Estimates, from a fitted model

Columns: ML-estimated electrical resistivity [μΩ cm]; ML-estimated melting temperature [kelvins]; ML-estimated rigidity [GPa]
TiGeTe: 75 1500 41.2
FeSb (Pnma): 356 1300 58
CeFe3B: 107 1500 65
CeInPt3: 69 1700 50
K3Cu6Ir2: 29.1 960 20.9
LiFe: 37.3 920 24.8
Cu10Sn7: 14.1 840 36.9
Ta3Pt: 159 2600 109